Estimates, from a fitted model

Columns: ML-estimated bulk modulus [GPa]; ML-estimated Debye temperature θ_D [kelvin]
Rb2Mg(CS3)2 = 16.0 201
Fe4NbSi12 = 173 706
YFe4As12 = 123 425
Zr2Au7 = 159 202
Hf2.12Fe2.88P (P4/mcc) = 177 376
Ti5Si2.3Ga0.7 (P6_3/mcm, no. 193) = 134 534
YCo4Nb12 = 177 322
Ca(FeBi3)4 = 61 158
GaV3.7Sb0.3S8 = 100 378
Sm3BN4 = 150 395
Ta0.96V0.04N0.927 (P-6m2, no. 187) = 353 557
BaO6 = 24.4 221
Ba3MoNb0.4Sb0.6O8.5 = 71 329
P2S1.96Se0.04O3 = 13.5 255
Ir0.72Re0.28 = 363 434
Co2PO6 = 80 447